Learned estimates of DFT results for possibly hypothetical materials (not first-principles results)

Bi2S2(TeS3) (Aem2, orthorhombic), Te-site vacancy (V(Te)), in the growth that favours it most | ML-r²SCAN+rVV10 with HSE06 band edges (remark: further charges may be stable) | defect formation energy at mid-gap 0.98 eV